Learned estimates of DFT results for possibly hypothetical materials:

[ML-DFT-r2SCAN] ZrNi2Ga on AlGaAs2(001): interfacial energy γ = 0.45 J m-2
[ML-DFT-r2SCAN] cubic molybdenum (Mo) (Im-3m), dilute-limit Ga incorporation: heat of solution ΔH_sol from the pure element = -0.22 eV
[ML-r2SCAN+rVV10] CoPtTe4 bilayer (remark: this method failed a lab check): W_sep = 0.720 J m-2
[ML-DFT-r2SCAN] Fe0.92Bi0.08 metallic glass (remark: a learned potential made the glass): formation energy E_f = 0.18 eV per atom
[ML-DFT-r2SCAN] K2CdSiS4 (Fddd), (001) surface: IP = 5.11 eV
[ML-DFT-r2SCAN] orthorhombic RbNaCaI3Br (Pnma), (101) facet: surface energy per unit area = 0.17 J m-2
[ML-r2SCAN+rVV10] orthorhombic Ca4BiSbTe (I212121), (110) facet, from the bulk band edges: IP = 3.47 eV
[ML-r2SCAN with HSE06 band edges] LaAlO3 (R-3c), Ho on Al's site, in the growth that favours it most (remark: further charges may be stable): E_form (E_F at midgap) = 2.75 eV
[ML-r2SCAN with HSE06's shift] amorphous Ge27Ga23Sb8Te42 (remark: a learned potential made the glass; this method failed a lab check): estimated Tauc optical gap = 0.62 eV
[ML-DFT-r2SCAN] monoclinic Rb2KCdF6 (P21/c), (10-1) facet: surface energy per unit area = 0.32 J m-2
[ML-DFT-r2SCAN] monoclinic Ag2HgSnSeS3 (Cm): G = 13.2 GPa
[ML-r2SCAN with HSE06 band edges] monoclinic zinc pyrovanadate (Zn2V2O7) (C2/c), tantalum at the zinc position, under the most favorable growth conditions for the defect (remark: further charges may be stable): E_form (E_F at midgap) = -0.01 eV